ML-r2SCAN+U predicts that magnesium manganese oxide (Mg19MnO20) (P3_1, #144) has a Young's modulus (Y) of 309 GPa. ML-r²SCAN predicts that CdSiO3 (R-3c, #167) has an electron effective mass in the ab plane of 0.4 m0. ML-r2SCAN + SOC gives Si14H12BrN3OS (P-1) a spin-splitting coefficient αCB of 0.000 eV Å. ML-r²SCAN predicts that Ti2PdGe (P4/mmm) has an optical reflectivity R at 550 nm of 50 %.